This document contains no calculations or measurements, only machine-learned estimates of what each named method would give. Some random noise has been added.

The estimated DFT (r2SCAN) value of the relaxed separation energy per unit area for an overlayer of Pd(001) on PdCoO₂(01-12) with sulfur at 5.8 atoms per nm² at the buried interface (remark: not checked against measurements) is 0.8 J m-2.
Checked the estimated hybrid DFT (HSE06) interstitial trapping energy for the defect in diamond-cubic Ge (Fd-3m) made by adding an extra zinc atom between lattice sites to a vacancy with three S on neighbouring lattice sites (remark: all defects neutral) and got 2.6 eV.
Within estimated DFT (r2SCAN), the segregation energy (minimum dopant energy over interface sites minus its energy within the semiconductor) for the sulfur-on-Si substitution in the interfacial region of RuO₂ (rutile type)/Si(001) (remark: an idealized interface) comes to about -2.9 eV.
The pairing energy (neutral pair from neutral constituents, energy cost of separating the pair) obtained with estimated hybrid DFT (HSE06) for interstitial Pd next to interstitial Pt in zinc-blende GaSb (F-43m) is about 1.3 eV.
Turning to indium on the Si sublattice at an interface site in the Lu/Si(001) stack (remark: an idealized interface), the estimated DFT (r2SCAN) bulk-to-interface segregation energy amounts to about -1.11 eV.
The table lists the estimated hybrid DFT (HSE06) binding energy E_b (positive if bound) for neutral pair from neutral constituents for substitutional Br on the O site paired with substitutional Fe on the Mg site in MgO as about 1.8 eV.
For the minimum segregation energy (interface minus semiconductor interior, at the most favourable site) for an interface between Pt₅Ga₃ and Si(001) containing interstitial chlorine (remark: an idealized interface), the estimated DFT (r2SCAN) value is -3.4 eV.
Here the bulk-to-interface segregation energy for one vanadium atom in an interstitial position at the ZrCu₅/Si(111) interface (remark: an idealized interface) is given by estimated DFT (r2SCAN) as -1.8 eV.
Result for the W-Sc pair (Wᵢ–Scᵢ) in zinc-blende gallium antimonide (F4̄3m), estimated hybrid DFT (HSE06) level, complex binding energy for neutral defects (isolated defects minus complex): about 0.9 eV.
The segregation energy per dopant atom that estimated DFT (r2SCAN) assigns to an extra carbon atom between lattice sites at the Si(001) face beneath a layer of TaSn₂ (remark: an idealized interface) is about -3.0 eV.
The value we adopt for the estimated r²SCAN+rVV10 interfacial work of separation of Cu(111) on rutile-structured TiO₂(110) with carbon at an areal density of 5.2 nm^-2 trapped beneath the film (remark: this method failed a lab check: a work of adhesion's change between two substrates) is 1.3 J m-2.
